crystal; functional; remark; barrier height ΦBn [eV]
Nb3Pb on AlGaAs2(001); ML-r2SCAN with HSE06 band edges; this method failed a lab check; 0.89